Surrogate-model predictions

Im-3m Cs(100) on Pmmn TaNi3(010); ML-predicted r2SCAN+rVV10; ideal work of separation: 1.37 J m-2
Co<sub>2</sub>MnSi(111) [Fm-3m] on Ho(10-11) [P6<sub>3</sub>/mmc]; ML-predicted r2SCAN+rVV10; ideal work of separation: 4.03 J m-2
Al(110) [Fm-3m] on FeP<sub>2</sub>(010) [Pnnm]; ML-predicted r2SCAN+rVV10 (remark: this method failed a lab check: work of separation); ideal work of separation: 1.92 J m-2
SrRuO<sub>3</sub>(010) [Pnma] on In(101) [I4/mmm]; ML-predicted r2SCAN+rVV10; ideal work of separation: 1.75 J m-2
YSi(111) [Cmcm] on ScB<sub>2</sub>(0001) [P6/mmm]; ML-predicted r2SCAN+rVV10; ideal work of separation: 3.73 J m-2
Hf<sub>3</sub>Ge<sub>2</sub>(110) [P4/mbm] on YSi<sub>2</sub>(11-20) [P6/mmm]; ML-predicted r2SCAN+rVV10; ideal work of separation: 2.58 J m-2
HfH<sub>2</sub>(101) [I4/mmm] on ZnCN<sub>2</sub>(110) [I-42d]; ML-predicted r2SCAN+rVV10 (remark: this method failed a lab check: work of separation); ideal work of separation: 0.92 J m-2
ScRh<sub>3</sub>(110) [Pm-3m] on YSi<sub>2</sub>(001) [I4<sub>1</sub>/amd]; ML-predicted r2SCAN+rVV10; ideal work of separation: 5.2 J m-2
I4/mcm Ta2Ni(101) on Fm-3m Au(111); ML-predicted r2SCAN+rVV10; ideal work of separation: 3.97 J m-2
V<sub>2</sub>B<sub>3</sub>(111) [Cmcm] on Li(110) [Im-3m]; ML-predicted r2SCAN+rVV10; ideal work of separation: 2.26 J m-2
Pm-3m LiTl(100) on R-3c Cr2O3(10-11); ML-predicted r2SCAN+rVV10 (remark: this method failed a lab check: work of separation); ideal work of separation: 2.27 J m-2
Pm-3m RuAl(100) on Pnma ThSe2(101); ML-predicted r2SCAN+rVV10 (remark: this method failed a lab check: work of separation); ideal work of separation: 2.85 J m-2
V<sub>3</sub>B<sub>2</sub>(100) [P4/mbm] on Pd<sub>4</sub>S(100) [P-42<sub>1</sub>c]; ML-predicted r2SCAN+rVV10; ideal work of separation: 4.67 J m-2
BaCeO<sub>3</sub>(010) [Pnma] on NaCl(100) [Fm-3m]; ML-predicted r2SCAN+rVV10; ideal work of separation: 0.49 J m-2
FeNi(100) [P4/mmm] on CsCuO(010) [Cmcm]; ML-predicted r2SCAN+rVV10 (remark: this method failed a lab check: work of separation); ideal work of separation: 0.49 J m-2
Pm-3m FeRh(110) on P213 CoSi(100); ML-predicted r2SCAN+rVV10; ideal work of separation: 3.92 J m-2
YMg(111) [Pm-3m] on ScB<sub>12</sub>(111) [Fm-3m]; ML-predicted r2SCAN+rVV10; ideal work of separation: 4.64 J m-2
interface between Cu<sub>3</sub>Au(111) and Li<sub>3</sub>PO<sub>4</sub>(010) (lithiophosphate structure); ML-predicted r2SCAN+rVV10 (remark: this method failed a lab check: a work of adhesion's change between two substrates); ideal work of separation: 0.55 J m-2
Tc(0001) [P6<sub>3</sub>/mmc] on BaNiF<sub>6</sub>(10-10) [R-3m]; ML-predicted r2SCAN+rVV10 (remark: this method failed a lab check: work of separation); ideal work of separation: 1.96 J m-2
P-3m1 SrZn2P2(0001) on F-43m CuI(111)B; ML-predicted r2SCAN+rVV10; ideal work of separation: 0.64 J m-2
NbN(10-12) [P-6m2] on Li(111) [Im-3m]; ML-predicted r2SCAN+rVV10; ideal work of separation: 2.77 J m-2
ZnGa<sub>2</sub>Te<sub>4</sub>(100) [I-4] on YCuO<sub>2</sub>(11-22) [P6<sub>3</sub>/mmc]; ML-predicted r2SCAN+rVV10; ideal work of separation: 0.94 J m-2
P63/mmc CrSb(0001) on Cmm2 V2MoO8(010); ML-predicted r2SCAN+rVV10 (remark: this method failed a lab check: work of separation); ideal work of separation: 3.3 J m-2
Cu<sub>3</sub>Al(100) [Pmmn] on MgAg(110) [Pm-3m]; ML-predicted r2SCAN+rVV10; ideal work of separation: 2.49 J m-2